Calculated results with some random noise added

monoclinic hafnium oxide, oxygen–hafnium divacancy (V_O–V_Hf); approximate HSE (remark: the host may rearrange around v_Hf–v_O(+1); the host may rearrange around v_Hf(-1)); binding energy Eb for (V_Hf–V_O)⁺ from V_Hf⁻ + V_O²⁺ (energy cost of separating the pair) 1.91 eV
β-gallium oxide, S incorporated on the O sublattice complexed with Fe incorporated on the Ga sublattice (S_O–Fe_Ga); approximate HSE (remark: Fe_Ga–S_O(+6) may not be converged; the host may rearrange around Fe_Ga–S_O(+6); S_O(+4) may not be converged; the host may rearrange around S_O(+4)); binding energy Eb for Fermi level at the host's own trapped hole's level (energy cost of separating the pair) 0.3 eV
wurtzite GaN (P63mc), As on N's site next to Li on Ga's site; approximate HSE (remark: As_N–Li_Ga can rearrange into a lower defect); binding energy Eb for (As_N–Li_Ga)²⁻ from As_N⁰ + Li_Ga²⁻ (energy cost of separating the pair) 0.54 eV
monoclinic zirconia, interstitial F atom complexed with N incorporated on the O sublattice (F_i–N_O); approximate HSE (remark: N_O–F_i can rearrange into a lower defect; F_i can rearrange into a lower defect); binding energy Eb for Fermi level in the middle of the gap (energy cost of separating the pair) 0.16 eV
α-quartz silica (#154), As incorporated on the Si sublattice complexed with As incorporated on the Si sublattice (As_Si–As_Si); approximate HSE (remark: the host may rearrange around As_Si–As_Si(0)); binding energy Eb for (As_Si–As_Si)⁰ from As_Si⁻ + As_Si⁺ (energy cost of separating the pair) 1.98 eV
4H-silicon carbide, Sc incorporated on the Si sublattice complexed with Ge incorporated on the Si sublattice (Sc_Si–Ge_Si); approximate HSE; binding energy Eb for (Ge_Si–Sc_Si)⁻ from Ge_Si⁰ + Sc_Si⁻ (energy cost of separating the pair) -0.36 eV
alpha-Al2O3 (R-3c), Hf on Al's site next to La on Al's site; approximate HSE; binding energy Eb for (Hf_Al–La_Al)⁻ from Hf_Al⁻ + La_Al⁰ (energy cost of separating the pair) 1.57 eV